According to ML-r²SCAN+U, Ba3CaPrNi5O15 (Im-3) (remark: without LO-TO splitting) has a highest zone-center phonon of 608 cm⁻¹.